Learned estimates of DFT results for possibly hypothetical materials (not simulated directly)

Calculations on Er2NbO12Ta2Y (C2/c) with ML-HSEsol yield a static dielectric constant κ of 21.
Calculations on GaHSeSi (Pnma) with ML-r²SCAN and PBEsol yield a static dielectric constant κ of 9.
Calculations on Fe3IrO6 (R-3) with ML-r²SCAN and HSE06 yield a static dielectric constant κ of 19.
With ML-r2SCAN meta-GGA, we obtain for BiCsSn (C222_1) a static dielectric constant κ of 16.
With ML-r²SCAN and r²SCAN+rVV10, we obtain for Cs2GaSe4 (C2/m) a static dielectric constant κ of 8.
With ML-r2SCAN meta-GGA, we obtain for O9Ta3Y (P2_1) a static dielectric constant κ of 43.
Calculations on BaCuHoSe3 (Cmcm) with ML-r²SCAN+rVV10 yield a static dielectric constant κ of 15.
With ML-r2SCAN meta-GGA, we obtain for As2BiO8Y (P2/m) a static dielectric constant κ of 20.
Calculations on Cs2Y2Ho2Co2Se9 (P-1) with ML-r²SCAN+rVV10 yield a static dielectric constant κ of 12.
Calculations on LaOPZn (R-3m) with ML-r2SCAN meta-GGA yield a static dielectric constant κ of 19.
Calculations on Br8Li3MnNa3 (R-3m) with ML-r²SCAN+U+rVV10 and HSE06 yield a static dielectric constant κ of 9.
Calculations on Be3NiSe4 (P-43m) with ML-r2SCAN meta-GGA yield a static dielectric constant κ of 9.
Calculations on Al2MgTe4 (I-4) with ML-r²SCAN and r²SCAN+rVV10 yield a static dielectric constant κ of 9.
With ML-r²SCAN+U, with HSE06's ε∞, we obtain for MnO12SnTi4 (P-1) a static dielectric constant κ of 42.
With ML-r2SCAN meta-GGA, we obtain for La2AgAlS5 (Cmc21) a static dielectric constant κ of 19.
Calculations on Ba12O36W2Zr9 (Cmmm) with ML-r²SCANh yield a static dielectric constant κ of 58.
Calculations on Ga2S6Zn3 (R3) with ML-r2SCAN meta-GGA yield a static dielectric constant κ of 9.
With ML-r²SCAN+U+rVV10, we obtain for Fe3Li2O5 (C2/m) a static dielectric constant κ of 25.
Calculations on LiO2Ta (P6_3/mmc) with ML-r2SCAN meta-GGA yield a static dielectric constant κ of 14.
With ML-r²SCAN+U and PBEsol+U, we obtain for O9V4 (C2/m) a static dielectric constant κ of 18.
Calculations on CdSb2Si (I-42d) with ML-r²SCANh yield a static dielectric constant κ of 15.
Calculations on LiAc3Ti2O9 (P-3m1) with ML-r²SCAN+U and HSE06 yield a static dielectric constant κ of 67.
With ML-r²SCAN+U+rVV10 and HSE06, we obtain for Cl5Fr3Mn (I4/mcm) a static dielectric constant κ of 6.4.
Calculations on LiV2SnP3O13 (P21/c) with ML-r²SCAN+U and HSE06 yield a static dielectric constant κ of 9.